ML estimates for known or invented materials (not simulated directly):

LaPd2Cu (P4/mmm)
functional: ML-r²SCAN
ωp,max: 4.28 eV

YScBiAs (P63/mmc)
functional: ML-r2SCAN+rVV10
percentage of solar radiation absorbed by an opaque slab: 57.2 %

Ba2YCoO5 (C2/c), T = 300 K
functional: ML-r2SCAN+U
median τ of heat-carrying phonons: 7.2 ps

Ba2Nd4Zn4Cu3O15 (P21)
functional: ML-r²SCAN
average speed of sound: 3.23 km s⁻¹

RhPdMgSb (F-43m)
functional: ML-r²SCAN
estimated E_gap with SO coupling: 0.00 eV

ordered ZnSn0.5Si0.5N2 (Pmn21), Zn-site Li
functional: ML-r2SCAN, against HSE06's band edges
depth of the defect's deepest level from the nearer band edge: 0.491 eV

Hf8Ga3Ge12Au (R-3m)
functional: ML-r²SCAN
lowest free-carrier plasma energy: 1.96 eV

Gd2MoO6 (P42/mnm)
functional: ML-r²SCAN
valence-band separation Ev1 − Ev2: 0.122 eV

Li2Te3Mo2O10 (P4/mmm), T = 300 K
functional: ML-r²SCAN
median τ of heat-carrying phonons: 10.4 ps

Ba4Sb2Te (Pnma)
functional: ML-HSE
estimated smallest direct gap: 1.39 eV

Cs3BaGa2Si15Ge10 (R-3m)
functional: ML-r²SCAN
Poisson's ratio (μ): 0.210

Gd2CoMnO6 (P21/c)
functional: ML-r2SCAN+U
Poisson's ratio (μ): 0.307